Surrogate-model predictions

CaTiO<sub>3</sub> (100)/BaSb<sub>2</sub>O<sub>6</sub> (10-11) by surrogate r2SCAN+rVV10 -> work of separation 0.94 J/m²
MnIr (112)/PbO (100) by surrogate r2SCAN+rVV10 (remark: this method failed a lab check: work of separation) -> work of separation 0.98 J/m²
Ti<sub>2</sub>C (110)/Pt<sub>2</sub>Si (101) by surrogate r2SCAN+rVV10 -> work of separation 4.46 J/m²
Zn (10-10)/ZnAs (100) by surrogate r2SCAN+rVV10 (remark: this method failed a lab check: work of separation) -> work of separation 0.83 J/m²
ScVO<sub>4</sub> (100)/GaGeTe (0001) by surrogate r2SCAN+rVV10 -> work of separation 0.3 J/m²
Pm-3m TmIn3(110) on Pm-3m TiIr3(110) by surrogate r2SCAN+rVV10 -> work of separation 3.74 J/m²
ZrH<sub>2</sub> (112)/MgAg (100) by surrogate r2SCAN+rVV10 -> work of separation 2.05 J/m²
P-4m2 HgCdTe2(100) [zincblende (110)] on Pnma CaSnO3(001) by surrogate r2SCAN+rVV10 -> work of separation 0.56 J/m²
Ag (110)/BeSe (110) by surrogate r2SCAN+rVV10 (remark: this method failed a lab check: work of separation) -> work of separation 0.68 J/m²
tetragonal MoO<sub>2</sub> (101)/RbAgO (101) by surrogate r2SCAN+rVV10 (remark: this method failed a lab check: work of separation) -> work of separation 0.54 J/m²
1T'-MoTe<sub>2</sub> (001)/Ti<sub>3</sub>Se<sub>4</sub> (10-10) by surrogate r2SCAN+rVV10 -> work of separation 0.92 J/m²
Ti<sub>5</sub>Si<sub>3</sub> (10-10)/TmTl (100) by surrogate r2SCAN+rVV10 -> work of separation 3.11 J/m²